Task: estimate the ML-r²SCAN+rVV10 with HSE06 band edges result for cubic YSe(100)/hexagonal Li₃P(0001) (remark: this method failed a lab check).
Answer: electron barrier -0.22 eV

Q: What does ML-r²SCAN+rVV10 with HSE06 band edges give for P63/mmc Ti(10-11) on Pmna PdP2O6(010) (remark: this method failed a lab check)?
A: The electron barrier is 2.07 eV.

Q: What does ML-r²SCAN+rVV10 with HSE06 band edges give for bcc Ta(100)/cubic AlAs(100), lattice match 2 (remark: this method failed a lab check)?
A: The electron barrier is 0.92 eV.

Q: What does ML-r²SCAN+rVV10 with HSE06 band edges give for Im-3m V(110) on C2/c Ta2O5(110) (remark: this method failed a lab check)?
A: The electron barrier is 0.42 eV.

Q: What does ML-r²SCAN+rVV10 with HSE06 band edges give for D03 Fe₃Si(110)/rock-salt PbPo(110), lattice match 2 (remark: this method failed a lab check)?
A: The electron barrier is -0.39 eV.

Task: estimate the ML-r²SCAN+rVV10 with HSE06 band edges result for orthorhombic ScSi(010)/rhombohedral CaPtF₆(01-12), lattice match 2 (remark: this method failed a lab check).
Answer: electron barrier 1.26 eV

Q: What does ML-r²SCAN+rVV10 with HSE06 band edges give for fcc Pd(100)/HfO₂(010) [Pbca] (remark: this method failed a lab check)?
A: The electron barrier is 2.39 eV.

Task: estimate the ML-r²SCAN+rVV10 with HSE06 band edges result for CsCl-type NdHg(110)/cubic Rb₂O(100), lattice match 2 (remark: this method failed a lab check; 4f levels left out).
Answer: electron barrier 1.85 eV

Task: estimate the ML-r²SCAN+rVV10 with HSE06 band edges result for antiperovskite Ti₃InN(111)/emplectite BiCuS₂(001) (remark: this method failed a lab check).
Answer: electron barrier 0.10 eV

Task: estimate the ML-r²SCAN+rVV10 with HSE06 band edges result for Fm-3m Rh(111) on R-3c FeBO3(0001) (remark: this method failed a lab check).
Answer: electron barrier 1.10 eV

Task: estimate the ML-r²SCAN+rVV10 with HSE06 band edges result for TaN(11-20) [P-62m]/orthorhombic Si₂N₂O(010) (remark: this method failed a lab check).
Answer: electron barrier 4.72 eV

Q: What does ML-r²SCAN+rVV10 with HSE06 band edges give for Pm-3m Ti3AlN(100) on Cmc21 Si2N2O(100) (remark: this method failed a lab check)?
A: The electron barrier is 3.39 eV.

Q: What does ML-r²SCAN+rVV10 with HSE06 band edges give for β′-TaRu(101)/cubic SrO(100) (remark: this method failed a lab check)?
A: The electron barrier is 0.64 eV.

Q: What does ML-r²SCAN+rVV10 with HSE06 band edges give for orthorhombic Pd₃Te₂(010)/cubic CaSe(100) (remark: this method failed a lab check)?
A: The electron barrier is 1.52 eV.

Task: estimate the ML-r²SCAN+rVV10 with HSE06 band edges result for tetragonal TiAl₃(001)/cubic BaZrO₃(100) (remark: this method failed a lab check).
Answer: electron barrier 0.85 eV

Q: What does ML-r²SCAN+rVV10 with HSE06 band edges give for tetragonal CoSn₂(100)/cubic CdTe(110) (remark: this method failed a lab check)?
A: The electron barrier is 0.38 eV.

Task: estimate the ML-r²SCAN+rVV10 with HSE06 band edges result for Pm-3m SmRh(110) on Fm-3m Mg2Sn(111) (remark: this method failed a lab check; 4f levels left out).
Answer: electron barrier -0.04 eV

Task: estimate the ML-r²SCAN+rVV10 with HSE06 band edges result for tetragonal V₈N(100)/rhombohedral CaCO₃(10-14) (remark: this method failed a lab check).
Answer: electron barrier 2.34 eV

Task: estimate the ML-r²SCAN+rVV10 with HSE06 band edges result for Cmcm YSi(111) on R-3 MgTiO3(0001) (remark: this method failed a lab check).
Answer: electron barrier 0.72 eV

Task: estimate the ML-r²SCAN+rVV10 with HSE06 band edges result for Fm-3m NdSb(100) on Fddd RuGa2(010) (remark: this method failed a lab check; 4f levels left out).
Answer: electron barrier 0.77 eV

Task: estimate the ML-r²SCAN+rVV10 with HSE06 band edges result for bcc Li(111)/cubic GaAs(110), lattice match 3 (remark: this method failed a lab check).
Answer: electron barrier 0.54 eV

Task: estimate the ML-r²SCAN+rVV10 with HSE06 band edges result for Imm2 Cu2GeTe3(121) on I-42d CdSnP2(110) (remark: this method failed a lab check).
Answer: electron barrier 0.43 eV

Task: estimate the ML-r²SCAN+rVV10 with HSE06 band edges result for Pnma IrSi(101) on F-43m GaAs(111)A, fit 2 (remark: this method failed a lab check).
Answer: electron barrier 0.82 eV

Task: estimate the ML-r²SCAN+rVV10 with HSE06 band edges result for Pnma Ni2Si(001) on C2/m Ca3V2O8(100) (remark: this method failed a lab check).
Answer: electron barrier 0.74 eV

Task: estimate the ML-r²SCAN+rVV10 with HSE06 band edges result for CaCu5-type YCo₅(11-21)/perovskite GdScO₃(110) (remark: this method failed a lab check; 4f levels left out).
Answer: electron barrier 2.55 eV

Q: What does ML-r²SCAN+rVV10 with HSE06 band edges give for cubic ScAl₃(111)/hexagonal MoS₂(0001) (remark: this method failed a lab check)?
A: The electron barrier is 0.45 eV.

Task: estimate the ML-r²SCAN+rVV10 with HSE06 band edges result for hexagonal Ti₂AlC(0001)/α-AlAsO₄(0001) (remark: this method failed a lab check).
Answer: electron barrier 0.73 eV

Q: What does ML-r²SCAN+rVV10 with HSE06 band edges give for C15 MgCu₂(110)/cubic FeS₂(100) (remark: this method failed a lab check)?
A: The electron barrier is 0.44 eV.

Q: What does ML-r²SCAN+rVV10 with HSE06 band edges give for cubic TiN(100)/hexagonal BaNiO₃(11-20) (remark: this method failed a lab check)?
A: The electron barrier is 0.49 eV.

Q: What does ML-r²SCAN+rVV10 with HSE06 band edges give for Cmce CoGe2(110) on Pnma Ca2Sn(001) (remark: this method failed a lab check)?
A: The electron barrier is 0.51 eV.

Q: What does ML-r²SCAN+rVV10 with HSE06 band edges give for rhombohedral Bi₄Se₃(0001)/tetragonal InGaP₂(100) [zincblende (110)] (remark: this method failed a lab check)?
A: The electron barrier is 1.12 eV.

Q: What does ML-r²SCAN+rVV10 with HSE06 band edges give for L12 VRh₃(110)/cubic NaCl(110) (remark: this method failed a lab check)?
A: The electron barrier is 1.93 eV.